Estimates, from a fitted model

Columns: ML-estimated bulk modulus K [GPa]; ML-estimated highest optical mode frequency [cm⁻¹]; ML-estimated formation enthalpy [eV per atom]
Li3Y2I3Br6, 15.6 301 -1.8
Cs3PS4, 16.1 595 -1.3
Sb1.8P2.2, 37.8 342 -0.03
Pm-3m Sc0.5Te2.6H1.4, 22.2 1261 -0.36
I4/mcm Zr2Ni0.06Co0.94, 103 215 -0.31
Ru2Ge3S2O13, 45.3 1062 -1.4
Mg(BrO3)2, 21.3 896 -0.62
Al0.97Sn0.03, 76 320 -0.05
Mo3Sb4.86Te2.14, 106 259 -0.19
Sb0.8Cl0.2, 33.9 193 -0.23
TbAlGe, 82 320 -0.70
K2SBr2O5, 14.7 1017 -1.3
Fd-3m Pt2Fe2O7, 230 708 -1.1
Rh0.53Ru0.47, 288 230 0.00
Ca3MgIrO6, 137 679 -2.6
TiSc2Se5, 58 302 -1.6
In2CoSe4, 36.7 248 -0.56
P6_3/mmc F1.6H0.4, 5.4 1991 -0.41
Hf3Fe8H, 164 533 -0.26
Hf3SnGe2, 133 247 -0.68
Ho3Ga2Ni8, 125 284 -0.54
K2Ba(CO3)2, 37.5 1384 -2.2
YRh2B2C, 210 1212 -0.61
K2Se5, 16.7 253 -0.63
KAlBr4, 10.1 388 -1.7
Fe3Sn6Te14, 29.8 178 -0.22
Li6InO8, 79 742 -1.7
P21/c GdYbMnNiO6, 176 655 -2.8
Al2SeS4, 23.0 537 -1.0
I4/mmm KF2, 24.3 476 -2.0
Na0.5Ca0.5Mg0.46Ti0.54Si2O6, 111 1083 -3.1
CuMoLi2, 61 418 0.10